Estimates from a network trained on simulations for real and hypothetical materials:

- orthorhombic ordered Sn₀.₅Ge₀.₅S (Pmn2₁): ML-DFT (r2SCAN) electronic permittivity 12.2
- orthorhombic neodymium aluminum oxide (NdAlO₃) (Pnma): ML-hybrid DFT (HSE06) electronic permittivity 4.00
- trigonal In₂Y₄O₉ (P3̄c1): ML-DFT (r2SCAN) electronic permittivity 4.02
- Li2RbInAs2 (Ibam): ML-DFT (r2SCAN) electronic permittivity by r2SCAN 7.41
- monoclinic AgLi₅O₄ (Cm): ML-hybrid DFT (HSE06) electronic permittivity 3.74
- triclinic NbSm₃O₇ (P1̄): ML-r2SCAN and PBEsol electronic permittivity 5.04
- triclinic SbB₂O₂F₅ (P1̄): ML-r2SCAN and HSE06 electronic permittivity 2.34
- triclinic GaMn₂K₅F₁₂ (P1̄): ML-HSE06, on the structure from r2SCAN+U electronic permittivity 2.05
- tetragonal lithium nitridotungstate (Li₆WN₄) (P4₂/nmc): ML-hybrid DFT (HSE06) electronic permittivity 4.34
- triclinic Bi₆Ag₆Re₂TeO₂₂ (P1): ML-r2SCANh electronic permittivity 5.47
- cubic rubidium niobate: ML-HSE06, on the structure from B3LYP electronic permittivity in HSE06 5.25
- orthorhombic Lu₂LaRbCs₂Br₄F₈ (Pmn2₁): ML-DFT (r2SCAN) electronic permittivity 2.60
- monoclinic Y₂SrSi₃O₁₀ (P2₁/m): ML-hybrid DFT (HSE06) electronic permittivity 2.87
- Ba6Sc2P4O19 (P21/c): ML-DFT (r2SCAN) electronic permittivity 3.22
- monoclinic CuYO₂ (P2₁/m): ML-r2SCAN+U and HSE06 electronic permittivity 4.32
- cubic PuCa₆O₈ (Fm3̄m): ML-DFT (r2SCAN) electronic permittivity 3.50
- rhombohedral Gd₄Ba₃O₉ (R32): ML-HSE06, on the structure from r2SCAN electronic permittivity in HSE06 3.81
- tetragonal ordered BeTe₀.₂₅S₀.₇₅ (I4̄2m): ML-DFT (r2SCAN) electronic permittivity by r2SCAN 5.53
- orthorhombic Ta₂BaSi₄O₁₄ (Cmm2): ML-r2SCAN and HSE06 electronic permittivity 2.94
- cubic Ba₆PoO₈ (Fm3̄m): ML-PBEsol+U electronic permittivity 4.33
- cubic Ge₆SiO₈ (F4̄3m): ML-r2SCANh electronic permittivity 4.01
- hexagonal beryllium monosulfide (BeS) (P6₃mc): ML-DFT (r2SCAN) electronic permittivity by r2SCAN 4.93
- orthorhombic TaTiCuO₅ (Pnma): ML-DFT (r2SCAN) electronic permittivity 5.34
- orthorhombic Re₂InF₁₁ (Ibam): ML-hybrid DFT (HSE06) electronic permittivity 2.54
- Hf4Al2Ag2Te3S9 (P21): ML-hybrid DFT (HSE06) electronic permittivity 7.02
- Sr3MoO6 (P63): ML-hybrid DFT (HSE06) electronic permittivity 3.66
- tetragonal In₂ZnGeAs₄ (I4̄): ML-DFT (r2SCAN) electronic permittivity by r2SCAN 13.7
- monoclinic Cd₂GeSiAs₄ (Pc): ML-DFT (r2SCAN) electronic permittivity by r2SCAN 12.4
- cubic ordered Mg₀.₂₅Cd₀.₇₅Te (P4̄3m): ML-DFT (r2SCAN) electronic permittivity by r2SCAN 6.69
- orthorhombic CrY₄OSe₆ (Pmn2₁): ML-hybrid DFT (HSE06) electronic permittivity 7.17
- Na4Be2Si3GeO12 (P1): ML-DFT (r2SCAN) electronic permittivity 2.52
- orthorhombic In₃VTlMgCs₂F₁₂ (Immm): ML-r2SCAN+U and HSE06 electronic permittivity 2.79